crystal & space group & functional & electron-phonon resistivity at 300 K [μΩ·cm] \\
\hline
Zr2BiP & R3m & ML-DFT (r2SCAN) & 41.1 \\
HfTaW & Imma & ML-PBEsol+SOC & 35.0 \\
AgCu$_{4}$Ca & F$\bar{4}$3m, cubic & ML-DFT (r2SCAN) & 9.2 \\
Sc3Al4Ni3B4 & P21/c & ML-DFT (r2SCAN) & 38.0 \\
Sc$_{3}$P$_{2}$Te & P6$_{3}$/mmc, hexagonal & ML-PBEsol+SOC & 19.1 \\
Bi$_{3}$Po$_{2}$S$_{2}$ & R$\bar{3}$m, rhombohedral & ML-DFT (r2SCAN) & 113 \\
Zn$_{6}$Nb$_{2}$Hf & P$\bar{3}$1m, trigonal & ML-DFT (r2SCAN) & 42.1 \\
La2B2Mo7N12 & Fm-3m & ML-DFT-PBEsol & 153 \\
InPt$_{3}$ & P6$_{3}$/mmc, hexagonal & ML-DFT (r2SCAN) & 25.9 \\
HfMnAs & Pnma & ML-DFT-PBEsol & 88 \\
Mg$_{12}$Sc$_{2}$Sb$_{3}$ & P$\bar{3}$m1, trigonal & ML-DFT-PBEsol & 25.6 \\
Ni$_{8}$NaCN$_{7}$ & R$\bar{3}$m, rhombohedral & ML-DFT (r2SCAN) & 52 \\
TcMo$_{4}$SiB$_{2}$ & Fmm2, orthorhombic & ML-DFT (r2SCAN) & 52 \\
ZrSb & P4/nmm, tetragonal & ML-DFT (r2SCAN) & 34.1 \\
Zn$_{4}$RhNi$_{3}$ & I4/mmm, tetragonal & ML-DFT (r2SCAN) & 4.51 \\
Ir$_{2}$La$_{2}$Ge & C2/c, monoclinic & ML-DFT-PBEsol & 159 \\